Within ML-r2SCAN+rVV10, amorphous Ti75Y19Hf6 oxide (remark: a learned potential made the glass) is found to have a formation energy of -3.47 eV per atom.

Within ML-r2SCAN+rVV10, 35.1Nb2O5-64.9SiO2 glass (mol%) (remark: a learned potential made the glass) is found to have a formation energy of -2.89 eV per atom.

59.2GeO2-25.4In2O3-15.5Ga2O3 glass (mol%) was studied in ML-r2SCAN+rVV10 (remark: a learned potential made the glass), where its formation energy equals -1.81 eV per atom.

Fe75B18Ge7 glass was studied in ML-DFT-r2SCAN (remark: a learned potential made the glass), where its formation energy equals 0.03 eV per atom.

Within ML-r2SCAN+rVV10, amorphous Si62Nb36Zr2 oxynitride with 60% N (remark: a learned potential made the glass) is found to have a formation energy of -1.76 eV per atom.

Within ML-DFT-r2SCAN, amorphous Fe80B14Nb6 (remark: a learned potential made the glass) is found to have a formation energy of 0.07 eV per atom.

amorphous Si56Mg20B18Al6 oxynitride with 68% N was studied in ML-r2SCAN+rVV10 (remark: a learned potential made the glass), where its formation energy equals -1.63 eV per atom.

Within ML-r2SCAN+rVV10, 80.2ZrO2-12.8TiO2-7B2O3 glass (mol%) (remark: a learned potential made the glass) is found to have a formation energy of -3.49 eV per atom.

Within ML-r2SCAN+rVV10, 81SiO2-14.3B2O3-4.8K2O glass (mol%) (remark: a learned potential made the glass) is found to have a formation energy of -2.85 eV per atom.

Within ML-DFT-r2SCAN, Zr56N35Pd9 glass (remark: a learned potential made the glass) is found to have a formation energy of -1.21 eV per atom.

amorphous Si55B35Ir10 oxide was studied in ML-r2SCAN+rVV10 (remark: a learned potential made the glass), where its formation energy equals -2.71 eV per atom.

Ge27As23Sb22Se28 glass was studied in ML-r2SCAN+rVV10 (remark: a learned potential made the glass), where its formation energy equals -0.01 eV per atom.

Within ML-r2SCAN+rVV10, amorphous In30Ge36Se34 (remark: a learned potential made the glass) is found to have a formation energy of -0.21 eV per atom.

Within ML-r2SCAN+rVV10, Sb35Ge12Se39Te14 glass (remark: a learned potential made the glass) is found to have a formation energy of -0.10 eV per atom.

Within ML-r2SCAN+rVV10, Ge40S5Se55 glass (remark: a learned potential made the glass) is found to have a formation energy of -0.17 eV per atom.

Zr22Cu23Co25N30 glass was studied in ML-DFT-r2SCAN (remark: a learned potential made the glass), where its formation energy equals -0.46 eV per atom.

Within ML-r2SCAN+rVV10, amorphous Sc90Al10 oxide (remark: a learned potential made the glass) is found to have a formation energy of -3.72 eV per atom.

Within ML-r2SCAN+rVV10, 41Ta2O5-34Ga2O3-25In2O3 glass (mol%) (remark: a learned potential made the glass) is found to have a formation energy of -2.46 eV per atom.

Within ML-r2SCAN+rVV10, Si0.78Al0.22O1.47N0.28 glass (remark: a learned potential made the glass) is found to have a formation energy of -2.64 eV per atom.

amorphous Sb26Al18Fe56 was studied in ML-r2SCAN+rVV10 (remark: a learned potential made the glass), where its formation energy equals 0.09 eV per atom.

B48Ni41Co11 glass (mass density 2.696 g cm⁻³) was studied in ML-r2SCAN+rVV10 (remark: a learned potential made the glass), where its formation energy equals 0.10 eV per atom.

Co82Y6Si7Nb5 glass was studied in ML-DFT-r2SCAN (remark: a learned potential made the glass), where its formation energy equals 0.00 eV per atom.

amorphous Mn63Ir25B12 was studied in ML-DFT-r2SCAN (remark: a learned potential made the glass), where its formation energy equals -0.11 eV per atom.

73.1SiO2-14.3Ta2O5-12.6ZrO2 glass (mol%) was studied in ML-r2SCAN+rVV10 (remark: a learned potential made the glass), where its formation energy equals -3.03 eV per atom.